{"formula": "ZrAl3(001) on a cubic LaAlO3(110) substrate", "xc": "ML-r²SCAN+rVV10", "remark": "this method failed a lab check", "work of separation per unit area [J m⁻²]": 1.6}
{"formula": "trigonal Si3N4(10-10) on a Sr2Sn(001) substrate", "xc": "ML-r²SCAN+rVV10", "remark": "this method failed a lab check", "work of separation per unit area [J m⁻²]": 2.5}
{"formula": "Ba2SnO4(001) on a monoclinic BiVO4(010) substrate", "xc": "ML-r²SCAN+rVV10", "remark": "this method failed a lab check", "work of separation per unit area [J m⁻²]": 0.9}
{"formula": "cubic La2O3(110) on a CuAl2(101) substrate", "xc": "ML-r²SCAN+rVV10", "remark": "this method failed a lab check", "work of separation per unit area [J m⁻²]": 1.6}
{"formula": "TbMg(100) on a ThP(100) substrate", "xc": "ML-r²SCAN+rVV10", "remark": "this method failed a lab check", "work of separation per unit area [J m⁻²]": 1.7}
{"formula": "hexagonal CdSe(0001)B on a BaAgP(11-20) substrate", "xc": "ML-r²SCAN+rVV10", "remark": "this method failed a lab check", "work of separation per unit area [J m⁻²]": 1.1}
{"formula": "YbPd(111) on an AcH2(111) substrate", "xc": "ML-r²SCAN+rVV10", "remark": "this method failed a lab check", "work of separation per unit area [J m⁻²]": 2.0}
{"formula": "ZrSe2(0001) on a NdBO3(011) substrate", "xc": "ML-r²SCAN+rVV10", "remark": "this method failed a lab check", "work of separation per unit area [J m⁻²]": 0.4}
{"formula": "Bi2Se3(0001) on a BeTe(100) substrate", "xc": "ML-r²SCAN+rVV10", "remark": "this method failed a lab check", "work of separation per unit area [J m⁻²]": 0.4}
{"formula": "Bi3Se4(0001) on a tetragonal HfO2(100) substrate", "xc": "ML-r²SCAN+rVV10", "remark": "this method failed a lab check", "work of separation per unit area [J m⁻²]": 0.5}
{"formula": "I4/mmm Ba4As2O(001) on P21/m Zn3Mo2O9(001)", "xc": "ML-r²SCAN+rVV10", "remark": "this method failed a lab check", "work of separation per unit area [J m⁻²]": 1.2}
{"formula": "Ti2AlC(0001) on a Tl2BeF4(100) substrate", "xc": "ML-r²SCAN+rVV10", "remark": "this method failed a lab check", "work of separation per unit area [J m⁻²]": 2.0}
{"formula": "SnF4(001) on a MgAl2O4(100) substrate", "xc": "ML-r²SCAN+rVV10", "remark": "this method failed a lab check", "work of separation per unit area [J m⁻²]": 2.1}
{"formula": "Pnnm FeAs2(010) on Fm-3m MgO(100)", "xc": "ML-r²SCAN+rVV10", "remark": "this method failed a lab check", "work of separation per unit area [J m⁻²]": 0.4}
{"formula": "Pm-3m KMgH3(100) on Fm-3m SnF3(100)", "xc": "ML-r²SCAN+rVV10", "remark": "this method failed a lab check", "work of separation per unit area [J m⁻²]": 1.0}
{"formula": "CoAl2O4(100) on a Ba3P2O8(0001) substrate", "xc": "ML-r²SCAN+rVV10", "remark": "this method failed a lab check", "work of separation per unit area [J m⁻²]": 1.0}
{"formula": "tetragonal GeO2(110) on a Lu6O(10-11) (R-3m) substrate", "xc": "ML-r²SCAN+rVV10", "remark": "this method failed a lab check", "work of separation per unit area [J m⁻²]": 4.3}
{"formula": "HgF2(100) on an Ir3Si(101) substrate", "xc": "ML-r²SCAN+rVV10", "remark": "this method failed a lab check", "work of separation per unit area [J m⁻²]": 2.4}
{"formula": "InGaZnO4(11-20) on a Ca2Nb2O7(110) substrate", "xc": "ML-r²SCAN+rVV10", "remark": "this method failed a lab check", "work of separation per unit area [J m⁻²]": 1.1}
{"formula": "NdTe(100) on a Na2O(110) substrate", "xc": "ML-r²SCAN+rVV10", "remark": "this method failed a lab check", "work of separation per unit area [J m⁻²]": 1.0}
{"formula": "Pb2ZrTiO6(110) [perovskite (100)] on a Ru(10-10) substrate, lattice match 3", "xc": "ML-r²SCAN+rVV10", "remark": "this method failed a lab check", "work of separation per unit area [J m⁻²]": 2.3}
{"formula": "YTaO4(001) on a TiO2(101) (P42/mnm) substrate", "xc": "ML-r²SCAN+rVV10", "remark": "this method failed a lab check", "work of separation per unit area [J m⁻²]": 2.4}
{"formula": "Sr2Nb5O9(001) on a GaSb(110) substrate, lattice match 2", "xc": "ML-r²SCAN+rVV10", "remark": "this method failed a lab check", "work of separation per unit area [J m⁻²]": 0.8}
{"formula": "CaPtF6(01-12) on a WO3(001) substrate", "xc": "ML-r²SCAN+rVV10", "remark": "this method failed a lab check", "work of separation per unit area [J m⁻²]": 0.4}
{"formula": "BiOI(001) on an AlN(11-20) substrate", "xc": "ML-r²SCAN+rVV10", "remark": "this method failed a lab check", "work of separation per unit area [J m⁻²]": 0.3}
{"formula": "Fm-3m NdS(100) on F-43m ZnSe(110)", "xc": "ML-r²SCAN+rVV10", "remark": "this method failed a lab check", "work of separation per unit area [J m⁻²]": 0.8}
{"formula": "Fm-3m LaSb(100) on P63/mmc LiO(10-12)", "xc": "ML-r²SCAN+rVV10", "remark": "this method failed a lab check", "work of separation per unit area [J m⁻²]": 2.5}
{"formula": "P-3m1 CaMg2N2(0001) on P43212 Y2Ge2O7(001)", "xc": "ML-r²SCAN+rVV10", "remark": "this method failed a lab check", "work of separation per unit area [J m⁻²]": 1.5}
{"formula": "BiI3(01-12) on a CaO(100) substrate", "xc": "ML-r²SCAN+rVV10", "remark": "this method failed a lab check", "work of separation per unit area [J m⁻²]": 0.3}
{"formula": "R-3 CaMgC2O6(21-34) on F-43m NbRuSb(100)", "xc": "ML-r²SCAN+rVV10", "remark": "this method failed a lab check", "work of separation per unit area [J m⁻²]": 0.9}
{"formula": "PrMg(110) on a CsF(110) substrate", "xc": "ML-r²SCAN+rVV10", "remark": "this method failed a lab check", "work of separation per unit area [J m⁻²]": 0.7}
{"formula": "Si2N2O(110) on an AgGaS2(101) substrate", "xc": "ML-r²SCAN+rVV10", "remark": "this method failed a lab check", "work of separation per unit area [J m⁻²]": 1.2}